Machine-learning estimates, not calculations

According to ML-estimated r2SCAN+rVV10, Pnma Ca2Si(001) on P-3m1 AgScSe2(10-12) has a work of separation per unit area of 1.2 J m-2.
According to ML-estimated r2SCAN+rVV10, face-centered cubic Au(111) on a zinc-blende BN(111)A substrate (remark: this method failed a lab check: work of separation) has a work of separation per unit area of 1.8 J m-2.
At the ML-estimated r2SCAN+rVV10 level, face-centered cubic Au(100) on a tetragonal CaHCl(001) substrate (remark: this method failed a lab check: work of separation) shows a work of separation per unit area of 0.4 J m-2.
At the ML-estimated r2SCAN+rVV10 level, Mn5Si3-type Ti5Si3(10-10) on an A15 Nb3Te(110) substrate shows a work of separation per unit area of 5.4 J m-2.
At the ML-estimated r2SCAN+rVV10 level, hexagonal Nd(0001) on an orthorhombic Pd2B(110) substrate shows a work of separation per unit area of 3 J m-2.
According to ML-estimated r2SCAN+rVV10, rhombohedral RbNdSe2(10-14) on a tetragonal TeO2(101) substrate has a work of separation per unit area of 0.7 J m-2.
According to ML-estimated r2SCAN+rVV10, hexagonal Nb2GaC(0001) on a hexagonal Zr(0001) substrate has a work of separation per unit area of 4.4 J m-2.
At the ML-estimated r2SCAN+rVV10 level, hexagonal NiSb(10-10) on a hexagonal Co(0001) substrate shows a work of separation per unit area of 2 J m-2.
According to ML-estimated r2SCAN+rVV10, the LiAlO2(100)–TiN(001) interface (remark: this method failed a lab check: a work of adhesion's change between two substrates) has an interface separation energy of 0.8 J m-2.
According to ML-estimated r2SCAN+rVV10, face-centered cubic Al(110) on a CsCl-type TiRe(110) substrate has a work of separation per unit area of 4.3 J m-2.
According to ML-estimated r2SCAN+rVV10, β-Ta2N(10-10) on a t-HfO2(100) substrate (remark: this method failed a lab check: work of separation) has a work of separation per unit area of 2.4 J m-2.
At the ML-estimated r2SCAN+rVV10 level, F-43m InAs(111)A on R-3m Sb2Te2Se(0001) shows a work of separation per unit area of 0.3 J m-2.
At the ML-estimated r2SCAN+rVV10 level, P4/mmm FePt(101) on Pmn21 Te2SO7(110) (remark: this method failed a lab check: work of separation) shows a work of separation per unit area of 1 J m-2.
At the ML-estimated r2SCAN+rVV10 level, tetragonal WSi2(001) on a cubic YZn(100) substrate shows a work of separation per unit area of 3.8 J m-2.
According to ML-estimated r2SCAN+rVV10, hexagonal Ru(0001) on a pyrochlore Bi2Ru2O7(111) substrate has a work of separation per unit area of 2.8 J m-2.
According to ML-estimated r2SCAN+rVV10, tetragonal TiAl3(001) on a hexagonal MnAs(10-10) substrate has a work of separation per unit area of 2.3 J m-2.
According to ML-estimated r2SCAN+rVV10, cubic ScS(100) on a cubic Nb3Pt(100) substrate has a work of separation per unit area of 2.4 J m-2.
According to ML-estimated r2SCAN+rVV10, B3 BeTe(100) on a tetragonal ZnSnP2(100) substrate has a work of separation per unit area of 1.3 J m-2.
According to ML-estimated r2SCAN+rVV10, hexagonal Ho(10-10) on a CrB-type TaB(111) substrate has a work of separation per unit area of 3.7 J m-2.
At the ML-estimated r2SCAN+rVV10 level, hexagonal Nb2AlC(0001) on an orthorhombic GeS(100) substrate (remark: this method failed a lab check: work of separation) shows a work of separation per unit area of 3.1 J m-2.
At the ML-estimated r2SCAN+rVV10 level, P21/m Bi2In4S9(100) on I-42d CuAlSe2(110) shows a work of separation per unit area of 0.5 J m-2.
At the ML-estimated r2SCAN+rVV10 level, tetragonal TiGa3(112) on an inverse perovskite K3AuO(100) substrate (remark: this method failed a lab check: work of separation) shows a work of separation per unit area of 0.8 J m-2.
At the ML-estimated r2SCAN+rVV10 level, P6222 NbSi2(10-10) on P63/mmc Lu(10-10) shows a work of separation per unit area of 3.7 J m-2.
At the ML-estimated r2SCAN+rVV10 level, monoclinic TaSe3(001) on a monoclinic AlWO4(20-1) substrate (remark: this method failed a lab check: work of separation) shows a work of separation per unit area of 0.3 J m-2.